# Machine-learning estimates for real and hypothetical materials (not calculations)

Calculations on amorphous Te32As26Se42 with ML-r²SCAN (remark: a learned potential made the glass) yield a dielectric constant κ (static) of 17.9.
Calculations on Fm-3m Co2FeAl(110) on Fm-3m ZrO2(111) with ML-r2SCAN+rVV10 (remark: this method failed a lab check) yield a work of interfacial separation of 1.33 J/m2.
With ML-r²SCAN, we obtain for a (100) slab of ScBeRbO3 (P2_1/m, No. 11) an ionization potential (IP) of 3.39 eV.
Calculations on SrGeTeO6(0001) (P312)/Cr2O3(0001) (R-3c), coincidence cell 2 with ML-r2SCAN+rVV10 with HSE06 band edges yield a VBO (SrGeTeO6 − Cr2O3) of -2.45 eV.
With ML-r²SCAN, we obtain for SiO2/HfO2 (amorphous, oxide dipole layer with Ca/Sn = 50/50) (remark: a learned potential made the glass; this method failed a lab check; the HfO2 is largely crystalline) a change in threshold voltage of -0.467 V.
Calculations on the (110) surface of ScAu2Sb (Fm-3m) with ML-r2SCAN+rVV10 yield a work function of 4.48 eV.
Calculations on the In0.125Ga0.875N–Al0.1875Ga0.8125N heterointerface, strained to GaN (10−10) with ML-HSE06 + spin-orbit coupling (remark: this method failed a lab check) yield a CBO (Al0.1875Ga0.8125N − In0.125Ga0.875N) of 0.50 eV.
With ML-GGA-PBEsol, we obtain for GaMn2VC2 (P6_3/mmc, No. 194) an estimated energy gap of 0.00 eV.
Calculations on CrMgO4 (R-3c, No. 167) with ML-PBE0 (remark: without LO-TO splitting) yield a highest-frequency Γ mode without LO–TO splitting of 1035 cm⁻¹.
With ML-r2SCAN with HSE06 band edges, we obtain for lead at the thallium position in CrTlO3 (Pnma, No. 62) (in the growth that favours it most) (remark: further charges may be stable) a formation energy ΔE_f with the Fermi level at the center of the bandgap of 0.23 eV.
With ML-r2SCAN+rVV10 with HSE06 band edges, we obtain for SiC(100) (F-43m)/InAs(110) (F-43m), coincidence cell 2 a VBO (SiC − InAs) of -1.04 eV.
Calculations on Ag2Cu2MgHgSi2S8 (P3m1) with ML-r²SCAN yield an optical dielectric constant calculated with r2SCAN of 6.97.
Calculations on Tl2KSbBr6 (R3, No. 146) with ML-r2SCAN+rVV10 yield a CBM effective mass of 1.41 mₑ.
With ML-r2SCAN+rVV10, we obtain for a (102) slab of ZnBa2S3 (Pnma, No. 62) an E_surf of 0.64 J/m2.
With ML-HSE, we obtain for PtIrHfLuSb2 (R3m, No. 160) an estimated energy gap of 1.09 eV.
Calculations on amorphous Si55Y28Al17 oxynitride with 50% N with ML-r2SCAN+rVV10 (remark: a learned potential made the glass) yield a material density of 3.67 g/cm³.
Calculations on amorphous Si63Sc23La14 oxynitride with 27% N with ML-r²SCAN (remark: a learned potential made the glass) yield an estimated gap with tail states of 3.31 eV.
With ML-r2SCAN with HSE06 band edges, we obtain for YIr2 on Ga2AsSb(001) (remark: this method failed a lab check) an electron Schottky barrier of -0.07 eV.
Calculations on Nb6V2W (P-1) with ML-r²SCAN yield an estimated energy gap of 0.00 eV.
Calculations on an isolated Sn impurity in Ir (Fm-3m, No. 225) with ML-r²SCAN yield an impurity solution energy relative to its pure element of 0.57 eV.
With ML-r2SCAN+U, we obtain for GaAlNiO4 (Imma, No. 74) a shear modulus G of 107 GPa.
With ML-r2SCAN+rVV10, we obtain for the ML HfSe2/Ir(110) interface an unrelaxed separation energy per unit area of 1.63 J/m2.
With ML-r2SCAN+rVV10, we obtain for amorphous Ga40Nb34W26 oxide (remark: a learned potential made the glass) a Young's modulus (Y) of 51.8 GPa.
Calculations on Mg3Ga8 (Immm) with ML-r²SCAN yield a plasma frequency of 6.29 eV.
Calculations on Ti6Pt5Zn (C2/m) with ML-r²SCAN yield a heat of formation of -0.86 eV per atom.
With ML-r²SCAN, we obtain for amorphous Al2O3-SiO2-Y2O3 (molar ratio 46.7:36.1:17.2) (remark: a learned potential made the glass) an energy of formation of -3.23 eV per atom.
Calculations on Ta3La on amorphous HfSiO4 with 2 O/nm² between them with ML-r²SCAN (remark: a learned potential made the glass; this method failed a lab check) yield an effective gate work function φ_m,eff of 3.75 eV.
Calculations on Ni(111) on YOF(0001) (rhombohedral oxyfluoride structure) with ML-r2SCAN+rVV10 with HSE06 band edges yield an electron Schottky barrier of 3.14 eV.
With ML-HSE, we obtain for Ga2Y8Ba4Te16Se3 (Amm2, No. 38) a high-frequency dielectric constant of 7.23.
Calculations on Ni12Ti3S8O4 (P-1, No. 2) (at 300 K) with ML-r²SCAN yield a lattice thermal conductivity without isotope scattering of 2.65 W/(m·K).
With ML-r2SCAN+rVV10, we obtain for Mo3Ag3In3As4S9 (P1, No. 1) a CBM effective mass of 1.22 mₑ.
Calculations on a (110) slab of GaMg (Pm-3m, No. 221) with ML-RPBE yield a ΔE_OH* (RPBE) of -1.04 eV.